Crystal	Functional	Remark	Mass per unit volume [g/cm^3]
amorphous Ga30Sb12Ag58	ML-r2SCAN+rVV10	a learned potential made the glass	8.03
amorphous Si56Ta44 oxide	ML-r2SCAN+rVV10	a learned potential made the glass	4.60